Compound  Space group  Case  Theory  Remark  Result
Gd$_{3}$Sc$_{5}$O$_{12}$  Ia-3d, No. 230  -  ML-GGA-PBEsol  -  formation enthalpy -3.6 eV/atom
crystalline IrW/amorphous ZrO$_{2}$ interface  -  -  ML-r²SCAN  a learned potential made the glass; this method failed a lab check  EWF 4.4 eV
In$_{2}$BiS  R-3m, No. 166  (10-17) facet  ML-RPBE  -  γ$_{surf}$ 0.1 J/m^2
1L ZrS$_{2}$ on a Ta(110) electrode  -  -  ML-r²SCAN+rVV10  -  unrelaxed work of separation W$_{sep}$ 3.1 J/m^2
a-Ge$_{0.07}$As$_{0.2}$Se$_{0.73}$  -  -  ML-r²SCAN+rVV10  a learned potential made the glass  density 4.3 g/cm^3
cubic KCl(100) deposited on cubic Ge(111), lattice match 3  -  -  ML-r²SCAN+rVV10 with HSE06 band edges  -  VBO (KCl − Ge) -3.8 eV
Nb3Fe5Be2  P4/mbm  (100) surface  ML-RPBE  -  RPBE adsorption energy of H -0.7 eV
Tl10Hg3Br16  I4/m  -  ML-r²SCAN+rVV10  -  hole effective mass m$_{h}$* 1.9 m_e
Nb2TcB2  P4/mbm  -  ML-PBEsol + spin-orbit coupling  -  intrinsic resistivity at 300 K 23 μΩ-cm
Ge$_{0.9375}$Si$_{0.0625}$/Sn$_{0.625}$Si$_{0.375}$ interface (substrate: Si(001))  -  -  ML-HSE06 + spin-orbit coupling  this method failed a lab check  CBO (Si$_{0.375}$Sn$_{0.625}$ − Si$_{0.0625}$Ge$_{0.9375}$) -0.3 eV
Cs2S2  Fddd  carriers: electrons  ML-HSE06 with spin-orbit coupling where it matters, over all directions  -  effective mass of electrons 0.7 m_e
Mn$_{3}$Fe$_{4}$Co$_{9}$  Pm-3m, No. 221  -  ML-r²SCAN  -  estimated E$_{g}$ 0.0 eV
Sr$_{6}$P$_{2}$N  P2$_{1}$/c, No. 14  neutral strontium vacancy defect, Sr-rich chemical potentials  ML-r²SCAN  -  E$_{f}$ 1.0 eV
Ba3SnN  Pm-3m  (221) surface  ML-r²SCAN  -  work function Φ 2.2 eV
NaMg$_{2}$InTe$_{4}$  I-42m, No. 121  one sodium and one magnesium atom with their lattice sites swapped, charge: 0  ML-r²SCAN+rVV10  -  energy cost of swapping two nearby atoms 0.7 eV
Mg$_{2}$SnS$_{4}$  Pnma, No. 62  -  ML-HSE  -  ε$_{∞}$ 4.9